# Output of a DFT surrogate for known or invented materials (not simulated directly)

With ML-r²SCAN, we obtain for S4 Sn1 Zn2 [I4̄] an electronic permittivity by r2SCAN of 5.83.
Calculations on Br1 La1 O1 [P4/nmm] with ML-r2SCAN+rVV10 and HSE06 yield an electronic permittivity of 4.14.
With ML-HSE06, we obtain for Ba3 N3 Tl1 [P6₃/m] an electronic permittivity of 7.15.
With ML-r²SCAN, we obtain for Au7 Ce1 S17 Sc8 [R3̄m] an electronic permittivity of 7.30.